Estimates, from a fitted model

# ML-estimated microhardness [gigapascals]; ML-estimated coefficient of linear thermal expansion [10⁻⁶/K]
Ti3Au8 is 2.77, 13.7
SmFe2Si2 is 7.0, 11.1
Al0.8Ni5.056Co1.264W0.88 is 4.38, 11.0
Fe0.22Ru0.78 is 3.84, 8.3
Rh0.9Pd0.1 is 1.32, 8.9
Fe2.01Ca0.012Mn0.018Mo2.98O8 is 6.2, 7.5
Co7Ge2 is 4.72, 13.1
HfNbTaTiZrB5 is 19.6, 6.3
SnAu3 (Pmmn) is 2.13, 20.9
Ir0.52Re0.48 is 6.7, 5.7
Cr2CdTe4 is 2.36, 8.4
Hf3Ni2Ge3 is 6.4, 10.0
AgSbTe is 1.57, 17.6
Rh2Sc is 5.7, 9.8
LuCa2Sb2 is 3.00, 14.3
Zr2Ge is 9.5, 9.2
Hf0.14Ti0.86 is 2.36, 7.9
Tl2Ge(AsS3)2 is 0.53, 19.1
Nb1.7Al2.3 is 8.9, 9.3
EuGeAu0.94Ni0.06 is 3.12, 16.2
Y0.94Ca0.06CrN3 is 9.8, 8.4
CeDyO3 is 8.2, 9.7
HfFeO3 is 8.3, 7.6
GdCrFeCo is 4.17, 11.7